Estimates, from a fitted model

Columns: ML-estimated Young's modulus [GPa]; ML-estimated formation enthalpy [eV/atom]; ML-estimated atomic volume Ω [Å³ per atom]; ML-estimated Debye characteristic temperature [K]
La₁.₉Ce₀.₁MnGe (space group #223): 57, -0.56, 26.5, 185
HfNbMgTiZrC5: 358, -0.75, 11.81, 612
Hf₀.₄₉W₀.₅₁C: 456, -0.64, 11.13, 532
Cs₂H₂PtC₄Ru₄O: 70, -0.17, 17.60, 237
Nd₂STe₂: 70, -1.91, 29.8, 218
Ti₀.₈₃W₀.₁₇C: 495, -0.85, 10.33, 799
In₆C₃N₂: 135, 0.28, 16.08, 314
Ti₀.₆V₀.₄C: 475, -0.81, 9.88, 883
AlFePd2: 134, -0.55, 14.14, 302
Ti₀.₇₆W₀.₂₄C: 506, -0.82, 10.29, 797
barium diselenite: 38.5, -1.67, 16.75, 229
Ti₀.₂₅Nb₀.₇₅C₀.₉₁: 488, -0.82, 10.96, 812
CsKMo0.85W0.15P2O9: 54, -2.41, 16.28, 304
AlH₁₂C₄Hg₀.₀₅N₀.₉₅: 14.1, -0.15, 9.61, 298
SiC₁.₀₁₇B₀.₀₁₀₅Al₀.₀₀₄₅: 419, -0.33, 10.38, 1086
gadolinium diboride: 288, -0.66, 12.44, 559